Surrogate-model predictions

Q: What does ML-estimated DFT-HSE06 give for Pt on Ge's site next to S on Si's site in zinc-blende SiGe (space group F-43m) (an ordered alloy)?
A: The binding energy (positive if they attract) (Pt_Ge(-1) + S_Si(0) → Pt_Ge–S_Si(-1)) is 1.31 eV.

Task: estimate the ML-DFT-HSE06 result for a Na–vacancy defect pair (Na_Ga–V_Ga) in beta-gallia (space group C2/m, #12).
Answer: binding energy (positive if they attract) (Na_Ga(-2) + v_Ga(-3) → Na_Ga–v_Ga(-5)) -1.43 eV

Task: estimate the ML-DFT-HSE06 result for an Al–Li defect pair (Al_Zr–Li_Zr) in monoclinic zirconium oxide.
Answer: binding energy (positive if they attract) (Fermi level at mid-gap) -0.09 eV

Q: What does ML-predicted DFT-HSE06 give for a Te–H defect pair (Te_O–Hᵢ) in zinc(II) oxide (ZnO)?
A: The binding energy (positive if they attract) (between neutral defects) is 0.17 eV.

Q: What does surrogate DFT-HSE06 give for an Ag–Zn defect pair (Ag_Ga–Zn_Ga) in gallium(III) arsenide (GaAs)?
A: The binding energy (positive if they attract) (between neutral defects) is 0.17 eV.

Task: estimate the surrogate DFT-HSE06 result for N on Se's site next to interstitial vanadium (V, which isn't a vacancy) in 2H-WSe2 (space group P63/mmc).
Answer: binding energy (positive if they attract) (N_Se(-1) + vanadium_i(+2) → N_Se–vanadium_i(+1)) 1.31 eV

Task: estimate the ML-predicted DFT-HSE06 result for a Br–S defect pair (Br_S–S_Mo) in molybdenite (molybdenum(IV) sulfide) (space group P6₃/mmc, #194).
Answer: binding energy (positive if they attract) (Br_S(+1) + S_Mo(-1) → Br_S–S_Mo(0)) 0.82 eV

Task: estimate the ML-predicted DFT-HSE06 result for C on O's site next to Sn on Al's site in alpha-Al2O3 (space group R-3c).
Answer: binding energy (positive if they attract) (C_O(+4) + Sn_Al(+1) → C_O–Sn_Al(+5)) -1.22 eV

Task: estimate the ML-estimated DFT-HSE06 result for a C–Ca defect pair (C_Be–Ca_Be) in wurtzite beryllia.
Answer: binding energy (positive if they attract) (C_Be(-2) + Ca_Be(0) → C_Be–Ca_Be(-2)) 1.27 eV

Q: What does ML-estimated DFT-HSE06 give for an As–Hf defect pair (As_Ga–Hf_Ga) in gallium(III) nitride (GaN)?
A: The binding energy (positive if they attract) (Fermi level at the valence band's top) is -0.81 eV.

Task: estimate the ML-estimated DFT-HSE06 result for a F–Fe defect pair (F_C–Feᵢ) in 4H-carborundum (space group P6₃mc, #186).
Answer: binding energy (positive if they attract) (F_C(0) + Fe_i(0) → F_C–Fe_i(0)) 1.96 eV

Q: What does ML-predicted DFT-HSE06 give for Be on Zn's site next to Na on Zn's site in zinc-blende ZnS (space group F-43m)?
A: The binding energy (positive if they attract) (Fermi level at the conduction band's bottom) is 0.18 eV.

Task: estimate the ML-DFT-HSE06 result for a Cr–S defect pair (Cr_Ge–S_Ge) in germanium (Ge).
Answer: binding energy (positive if they attract) (Fermi level at the valence band's top) 0.63 eV

Q: What does estimated DFT-HSE06 give for interstitial K next to interstitial Li in α-quartz SiO2 (space group P3221)?
A: The binding energy (positive if they attract) (Fermi level at the valence band's top) is -1.02 eV.

Q: What does ML-estimated DFT-HSE06 give for a Nb–Te defect pair (Nb_In–Te_O) in bixbyite indium sesquioxide (space group Ia3̄, #206)?
A: The binding energy (positive if they attract) (Nb_In(+2) + Te_O(+4) → Nb_In–Te_O(+6)) is -1.76 eV.

Q: What does ML-estimated DFT-HSE06 give for a C–Mn defect pair (C_Ti–Mnᵢ) in anatase (titania)?
A: The binding energy (positive if they attract) (C_Ti(0) + Mn_i(+5) → C_Ti–Mn_i(+5)) is 2.16 eV.

Task: estimate the ML-DFT-HSE06 result for a K–Fe defect pair (K_Ge–Feᵢ) in rutile germanium oxide.
Answer: binding energy (positive if they attract) (K_Ge(0) + Fe_i(+3) → K_Ge–Fe_i(+3)) 1.5 eV

Q: What does ML-estimated DFT-HSE06 give for a vacancy–Li defect pair (V_Cu–Liᵢ) in cuprite dicopper oxide?
A: The binding energy (positive if they attract) (Fermi level at the valence band's top) is 1.6 eV.

Task: estimate the estimated DFT-HSE06 result for a Ga–P defect pair (Ga_B–P_N) in cubic boron nitride.
Answer: binding energy (positive if they attract) (between neutral defects) -0.54 eV

Q: What does ML-predicted DFT-HSE06 give for a B–Br defect pair (B_Zr–Br_O) in monoclinic ordered Hf₀.₅Zr₀.₅O₂ (space group Pc, #7) (atomically ordered alloy)?
A: The binding energy (positive if they attract) (Fermi level at the host's own trapped hole's level) is 2.33 eV.

Q: What does ML-predicted DFT-HSE06 give for a vacancy–Cl defect pair (V_Mg–Clᵢ) in magnesia (MgO)?
A: The binding energy (positive if they attract) (v_Mg(0) + Cl_i(+1) → v_Mg–Cl_i(+1)) is 2.67 eV.

Q: What does surrogate DFT-HSE06 give for a Cl–N defect pair (Cl_C–N_C) in diamond (carbon)?
A: The binding energy (positive if they attract) (Cl_C(0) + N_C(0) → Cl_C–N_C(0)) is 3.9 eV.

Task: estimate the ML-predicted DFT-HSE06 result for Hf on La's site next to Na on La's site in rhombohedral LaAlO3 (space group R-3c).
Answer: binding energy (positive if they attract) (Hf_La(0) + Na_La(-2) → Hf_La–Na_La(-2)) 0.15 eV

Task: estimate the ML-DFT-HSE06 result for a B–C defect pair (B_Si–C_Si) in β-trisilicon tetranitride (space group P6₃/m, #176).
Answer: binding energy (positive if they attract) (Fermi level at mid-gap) 0.07 eV